KBiO2 (Cmcm) was studied in ML-DD-r2SCANH with spin-orbit coupling, where its bandgap difference (lowest direct − fundamental, DD-r2SCANH) equals 0.03 eV.

CsLaSe<sub>2</sub> (I4<sub>1</sub>/amd) was studied in ML-DD-r2SCANH with spin-orbit coupling, where its bandgap difference (lowest direct − fundamental, DD-r2SCANH) equals 0.02 eV.

Within ML-DD-r2SCANH, Na<sub>2</sub>YO<sub>2</sub>F (P-3m1) is found to have a bandgap difference (lowest direct − fundamental, DD-r2SCANH) of 0.01 eV.

SbSTe (P213) was studied in ML-DD-r2SCANH with spin-orbit coupling, where its bandgap difference (lowest direct − fundamental, DD-r2SCANH) equals 0.07 eV.